# ML estimates for materials that may not exist (not first-principles results)

compound & space group & system & method & remark & result \\
\hline
La0.5Bi0.5Al0.25Sc0.75O3/PbTiO3 on PrScO3(001) & - & - & an ML model of a dielectric-dependent hybrid + spin-orbit coupling & this method failed a lab check & hole barrier from the first layer into the second -0.4 eV \\
amorphous Ga$_{0.49}$Ti$_{0.36}$Y$_{0.15}$O$_{1.68}$ & - & - & ML-r2SCAN with HSE06's shift & a learned potential made the glass; this method failed a lab check & predicted Tauc gap 4.4 eV \\
In$_{2}$Ga$_{3}$AlAs$_{6}$ & Pmn2$_{1}$ & - & ML-DD-RSH-CAM with spin-orbit coupling & - & predicted band gap 1.2 eV \\
Rh3Zn5 & I4/mmm & (105) surface & ML-DFT (r2SCAN) & - & work function 4.6 eV \\
Cr$_{2}$ReO$_{6}$ & P4$_{2}$/mnm & phosphorus replacing chromium, growth conditions most conducive to defect formation & ML-r2SCAN with HSE06 band edges & further charges may be stable & formation energy with Fermi level in mid gap 1.4 eV \\
amorphous Se$_{0.43}$La$_{0.4}$Ag$_{0.17}$ & - & - & ML-DFT (r2SCAN) & a learned potential made the glass & static dielectric constant 23 \\
La$_{6}$WO$_{12}$ & R-3 & - & ML-DFT (r2SCAN) & - & mean lattice thermal conductivity with one isotope of each element at 300 K by the Boltzmann equation in r2SCAN 4 W/(m K) \\
LaMg$_{8}$Al$_{4}$ & I4/mmm & - & ML-DFT (r2SCAN) & - & plasma frequency 4.5 eV \\
TiCoRh2 & P4/mmm & (103) surface & ML-RPBE & - & adsorption energy of CO by RPBE -1.8 eV \\
Ba$_{4}$Cr$_{2}$Fe$_{3}$O$_{11}$ & P-1 & - & ML-DFT (r2SCAN) & without LO-TO splitting & highest zone-center phonon frequency 700 cm-1 \\
Y$_{2}$RuO$_{2}$ (001) surface & I4/mmm & - & ML-DFT (r2SCAN) & - & work function 3.2 eV \\
NaAgFe$_{2}$S$_{4}$ & P2$_{1}$ & calculated at 300 K & ML-DFT (r2SCAN) & - & isotopically pure lattice thermal conductivity 0.7 W/(m K) \\
LaY$_{0.5}$Al$_{0.5}$O$_{3}$/lead hafnate interface, coherently strained to (001)-oriented PrScO$_{3}$ & - & - & an ML model of a dielectric-dependent hybrid + spin-orbit coupling & this method failed a lab check & electron barrier from the first layer into the second -2.6 eV \\
Tl$_{3}$CdCl$_{5}$ (101) surface & I4/mcm & from the bulk band edges & ML-r2SCAN+rVV10 & - & ionization energy 6.6 eV \\
Cs$_{3}$Cu$_{2}$Zn$_{2}$As$_{4}$ & P-3m1 & - & ML-DFT (r2SCAN) & - & plasma frequency 2.6 eV \\
CaSi(AsO$_{4}$)$_{2}$ & C2/m & silicon-site vacancy, growth conditions most conducive to defect formation & ML-r2SCAN with HSE06 band edges & further charges may be stable & formation energy with Fermi level in mid gap 6.1 eV \\
AgSnO(AsO4) & C2/c & N on O's site & ML-r2SCAN with HSE06 band edges & further charges may be stable & transition level above valence band (0/-1) 1.5 eV \\
Mg2SbIrO8 & Cmmm & at 300 K & ML-DFT (r2SCAN) & - & isotopically pure lattice thermal conductivity 18 W/(m K) \\
Ca$_{5}$MgZn (112) surface & P4/mmm & - & ML-DFT (r2SCAN) & - & work function 2.9 eV \\
La$_{3}$Ni$_{2}$ & Cmmm & - & ML-DFT (r2SCAN) & - & plasma frequency 3.1 eV \\
NdMn$_{2}$Cu$_{4}$Ni$_{6}$ & I4/mmm & - & ML-DFT (r2SCAN) & - & formation energy -0.1 eV/atom \\
Ba$_{4}$Bi$_{2}$O & I4mm & fluorine replacing oxygen & ML-r2SCAN+rVV10 with HSE06 band edges & further charges may be stable & transition level above valence band (0/-1) 1.4 eV \\
CdIn$_{4}$P$_{4}$Se & R3m & neutral selenium-site vacancy, under selenium-rich conditions & ML-r2SCAN+rVV10 & - & formation energy 2.6 eV \\
Ba5Zr2N6 & P-1 & (011) surface, from the bulk band edges & ML-DFT (r2SCAN) & - & ionization energy 1.9 eV \\